Estimated by a model fitted to DFT

estimated r²SCAN+rVV10 predicts that Fm-3m NbN (100) on a P4<sub>2</sub>/mnm RuO<sub>2</sub> (100) substrate has an ideal work of separation of 3.4 J m-2.
estimated r²SCAN+rVV10 gives the Cr (110)/RhSi (110) interface (remark: this method has passed no lab check, and failed one on pairs that react) an ideal work of separation of 3.7 J m-2.
estimated r²SCAN+rVV10 gives Fm-3m Co<sub>2</sub>FeAl (111) on a Fm-3m NiSi<sub>2</sub> (111) substrate an ideal work of separation of 5 J m-2.
estimated r²SCAN+rVV10 gives P6/mmm YSi<sub>2</sub> (11-20) on a Pm-3m LiTl (110) substrate an ideal work of separation of 1.1 J m-2.
estimated r²SCAN+rVV10 gives P42/mnm IrO2(100) on I4/mmm Th2N2Te(103) (remark: this method failed a lab check: work of separation) an ideal work of separation of 2.6 J m-2.
estimated r²SCAN+rVV10 predicts that Pnma LaYO<sub>3</sub> (001) on a F-43m InP (110) substrate has an ideal work of separation of 1.2 J m-2.
estimated r²SCAN+rVV10 predicts that P3121 Te(10-10) on Pnma ThSe2(100) has an ideal work of separation of 0.2 J m-2.
estimated r²SCAN+rVV10 gives R3m MoS<sub>2</sub> (0001) on a R-3 ZnSnF<sub>6</sub> (01-12) substrate an ideal work of separation of 0.2 J m-2.
estimated r²SCAN+rVV10 predicts that P4/mmm CoPt (001) on a Pm-3m YPt<sub>3</sub> (100) substrate has an ideal work of separation of 4.8 J m-2.
estimated r²SCAN+rVV10 predicts that P6<sub>3</sub>/mmc RhTe (10-11) on an I-42d CdSiAs<sub>2</sub> (110) substrate (remark: this method failed a lab check: work of separation) has an ideal work of separation of 1.3 J m-2.
estimated r²SCAN+rVV10 predicts that R-3c Ni3C(01-12) on R-3c GaBO3(10-11) (remark: this method failed a lab check: work of separation) has an ideal work of separation of 1.6 J m-2.
estimated r²SCAN+rVV10 gives Pnma Ca<sub>2</sub>Ge (100) on an I-42d AgInTe<sub>2</sub> (001) substrate an ideal work of separation of 1.8 J m-2.